Surrogate-model predictions for possibly hypothetical materials (not first-principles results).

formula  method  remark  work of separation (WoS) [J m⁻²]
orthorhombic BaZnOS (010)/monoclinic PbTi3O7 (100)  ML-r2SCAN+rVV10  this method failed a lab check  0.54
tetragonal SnF4 (001)/tetragonal Dy2O2Te (103)  ML-r2SCAN+rVV10  this method failed a lab check  1.11
P-6m2 NbN(10-11) on Cmc21 BaZnF4(010)  ML-r2SCAN+rVV10  this method failed a lab check  1.28
cubic PtIn2 (110)/tetragonal SnO2 (110)  ML-r2SCAN+rVV10  this method failed a lab check  1.38